Values estimated by a neural network for known or invented materials (not simulated directly)

## Ag6Cd3Sb4Se9S3 (P1), neutral Cd vacancy, Cd-rich
ML-r2SCAN results
defect formation energy: 2.17 eV

## As3PtSr2 (Fmmm, orthorhombic), neutral Vac_Pt center, Pt-rich
ML-r2SCAN results
defect formation energy: 1.39 eV

## Fe2GeSc6 (Immm, orthorhombic), neutral Vac_Sc center, Sc-rich
ML-r2SCAN results
defect formation energy: 1.66 eV

## Ir3MgNW (P3m1, trigonal), neutral Vac_Mg center, Mg-rich
ML-r2SCAN results
defect formation energy: 2.63 eV

## CuF8K2 (C2/m, monoclinic), neutral Vac_Cu center, Cu-rich
ML-r2SCAN results
defect formation energy: 7.00 eV

## Al9S9Y (P-1, triclinic), neutral Vac_S center, S-rich
ML-r2SCAN results
defect formation energy: 3.50 eV

## O6V (C2/c, monoclinic), neutral Va_O center, O-rich
ML-r2SCAN results
defect formation energy: 0.24 eV

## IrSr3Zn3 (C2/m, monoclinic), neutral Vac_Sr center, Sr-rich
ML-r²SCAN+rVV10 results
defect formation energy: 1.94 eV

## InHf2GeTe2 (P-4m2), neutral Ge vacancy, Ge-rich
ML-r²SCAN+rVV10 results
defect formation energy: 2.15 eV

## Gd3Nb4O3 (I4/mmm), neutral O vacancy, O-rich
ML-r2SCAN results
defect formation energy: 6.23 eV

## AsNaNbO6 (P-31c, trigonal), neutral Vac_Nb center, Nb-rich
ML-r2SCAN results
defect formation energy: 12.11 eV

## Mo3Se8W (P-6m2, hexagonal), neutral Vac_W center, W-rich
ML-r²SCAN+rVV10 results
defect formation energy: 5.69 eV

## Ti2W2CrC3 (R-3m), neutral Cr vacancy, Cr-rich
ML-r2SCAN results
defect formation energy: 1.88 eV

## O5PaV (Pbcm, orthorhombic), neutral Va_Pa center, Pa-rich
ML-r²SCAN+U results
defect formation energy: 15.60 eV

## wolframite InNbO4, neutral Vac_In center, In-rich
ML-r2SCAN results
defect formation energy: 9.15 eV

## Nb3SiTe6 (P63/mcm, hexagonal), neutral Vac_Te center, Te-rich
ML-r2SCAN results
defect formation energy: 2.49 eV